triclinic C44H26 in #2 by ML-r2SCAN => Debye temperature of the mean phonon frequency 2153 K
triclinic C13H16Br2O3 in #2 by ML-r2SCAN+rVV10 => cohesive energy 4.61 eV/atom
monoclinic Sc3SbPO in #11 by ML-r2SCAN => Debye temperature 403 K
CrNi14Cu in P4/mmm by ML-r2SCAN => interband ε2 (1.5 eV) 36.3
monoclinic KY(CrO4)2 in #12 by ML-r2SCAN shifted to the HSE06 gap => birefringence at long wavelengths 0.043
Cs2Hf7BI18 in R-3 by ML-r2SCAN+rVV10 => hole mass (along c) 3.9 m_e
Rh2Zn11 in I4/mmm by ML-r2SCAN => volume 13.8 Å³ per atom
orthorhombic palladium monogermanide in #63 by ML-r2SCAN => elastic constant (C13) 111 GPa
trigonal Ba2LaSe3 in #164 by ML-r2SCAN+rVV10 => absorption of a small sphere in water (400 to 700 nm) 3.26 μm²/μm³
In5Ag2Bi5O4 in P2 by ML-r2SCAN+rVV10 => sunlight absorbed by an opaque piece 49.6 %
Ti4Nb2Bi in C2 by ML-r2SCAN+rVV10 => Young's modulus 104 GPa
monoclinic In5Ga4 in #12 by ML-r2SCAN => sunlight absorbed by an opaque piece 14.4 %
triclinic Co4Ga11 in #2 by ML-r2SCAN => elastic constant (C44) 57.3 GPa
RaCu2BSbTe3N4 in P-1 by ML-r2SCAN+rVV10 => predicted least direct gap 0.98 eV
double perovskite La2FeIrO6 by ML-r2SCAN+U => elastic constant (C13) 145 GPa
monoclinic MnSiSe4 in #9 by ML-r2SCAN+rVV10 => widest phonon gap 56 cm-1